Surrogate-model predictions

According to ML-r²SCAN+rVV10, copper(001) on TiAl-terminated Ti3AlN(111) (remark: this method has passed no lab check, and failed one on pairs that react) has a work of separation of 3.95 J/m².
At the ML-r²SCAN+rVV10 level, I41md NbAs(101) on R3m GeTe(11-20) (remark: this method failed a lab check: work of separation) shows a work of separation of 1.42 J/m².
At the ML-r²SCAN+rVV10 level, cobalt disilicide (111) on a strontium zinc oxide (001) substrate (remark: this method failed a lab check: work of separation) shows a work of separation of 1.86 J/m².
At the ML-r²SCAN+rVV10 level, niobium disilicide (10-11) on a Nb3Al2C(100) substrate shows a work of separation of 3.74 J/m².
According to ML-r²SCAN+rVV10, platinum(II) sulfide (100) on a strontium fluoride (111) substrate has a work of separation of 0.59 J/m².
At the ML-r²SCAN+rVV10 level, zinc hexafluorostannate (01-12) on a cadmium uranate (010) substrate shows a work of separation of 0.44 J/m².
At the ML-r²SCAN+rVV10 level, lanthanum monoselenide (100) on a zinc gallium telluride (100) substrate (remark: this method failed a lab check: work of separation) shows a work of separation of 0.91 J/m².
At the ML-r²SCAN+rVV10 level, tantalum carbide (100) on a PdCoO2(01-15) substrate shows a work of separation of 2.19 J/m².
According to ML-r²SCAN+rVV10, vanadium aluminum carbide (0001) on a tetragonal germanium dioxide (101) substrate (remark: this method failed a lab check: work of separation) has a work of separation of 4.64 J/m².
According to ML-r²SCAN+rVV10, strontium sulfide (100) on a Bi2Te2S(0001) substrate has a work of separation of 0.34 J/m².
At the ML-r²SCAN+rVV10 level, niobium carbide (100) on a calcium tungstate (001) substrate (remark: this method failed a lab check: work of separation) shows a work of separation of 0.68 J/m².
At the ML-r²SCAN+rVV10 level, I4/mmm Gd2BiO2(001) on R-3m NaRhO2(10-14) (remark: this method failed a lab check: work of separation) shows a work of separation of 2.75 J/m².
At the ML-r²SCAN+rVV10 level, aluminum(100) on a Ni5Ge3(110) substrate shows a work of separation of 2.83 J/m².
According to ML-r²SCAN+rVV10, Zr3Te(100) on a rubidium germanium iodide (100) substrate (remark: this method failed a lab check: work of separation) has a work of separation of 1.8 J/m².
According to ML-r²SCAN+rVV10, palladium(001) on tungsten carbide-type tantalum nitride (10−10) (remark: this method has passed no lab check, and failed one on pairs that react) has a work of separation of 2.45 J/m².
According to ML-r²SCAN+rVV10, Ag2BaS2(0001) on a hexagonal zinc sulfide (10-10) substrate has a work of separation of 0.58 J/m².
At the ML-r²SCAN+rVV10 level, platinum manganese (110) on an YPt2(110) substrate shows a work of separation of 3.3 J/m².
At the ML-r²SCAN+rVV10 level, silver(100) on a zirconium dodecaboride (110) substrate shows a work of separation of 2.33 J/m².
According to ML-r²SCAN+rVV10, zirconium germanate (112) on a scandium disilicate (110) substrate has a work of separation of 1.5 J/m².
At the ML-r²SCAN+rVV10 level, P63/mmc Co(10-10) on R-3m MgAl2Se4(0001) (remark: this method failed a lab check: work of separation) shows a work of separation of 0.51 J/m².
At the ML-r²SCAN+rVV10 level, K2PtS2(011) on a perovskite calcium stannate (010) substrate shows a work of separation of 0.63 J/m².
According to ML-r²SCAN+rVV10, TbHg(100) on a cadmium(10-10) substrate has a work of separation of 2 J/m².
According to ML-r²SCAN+rVV10, lanthanum monoselenide (100) on a ThRh3(111) substrate has a work of separation of 2.19 J/m².
According to ML-r²SCAN+rVV10, Ti3O(0001) on a calcium(111) substrate has a work of separation of 2.19 J/m².
At the ML-r²SCAN+rVV10 level, lutetium monosulfide (100) on a strontium hydride bromide (001) substrate (remark: this method failed a lab check: work of separation) shows a work of separation of 0.32 J/m².
According to ML-r²SCAN+rVV10, molybdenum phosphide (0001) on a tin diselenide (0001) substrate (remark: this method failed a lab check: work of separation) has a work of separation of 3.52 J/m².
According to ML-r²SCAN+rVV10, I4/m Nb5Se4(100) on Pnna GeAsSe(001) (remark: this method failed a lab check: work of separation) has a work of separation of 0.15 J/m².
According to ML-r²SCAN+rVV10, dititanium oxide (10-10) on a CoGa(110) substrate has a work of separation of 4.17 J/m².
At the ML-r²SCAN+rVV10 level, ruthenium dioxide (101) on a beryllium(10-10) substrate shows a work of separation of 3.93 J/m².
At the ML-r²SCAN+rVV10 level, P21/m ZrSe3(001) on F-43m ZnTe(110) shows a work of separation of 0.21 J/m².
At the ML-r²SCAN+rVV10 level, cobalt distannide (101) on a calcium selenide (100) substrate (remark: this method failed a lab check: work of separation) shows a work of separation of 0.42 J/m².
According to ML-r²SCAN+rVV10, molybdenum trioxide (100) on a lithium telluride (110) substrate has a work of separation of 0.51 J/m².